Estimated by a model fitted to DFT

- InTe (111) (Fm3̄m)/KTaO₃ (110) (Pm3̄m) stack: estimated r²SCAN+rVV10 (remark: this method failed a lab check: work of separation) work of separation 0.78 J/m^2
- Ag₃Sn (100) (Pmmn)/ZrRh₃ (100) (Pm3̄m) stack: estimated r²SCAN+rVV10 work of separation 3.25 J/m^2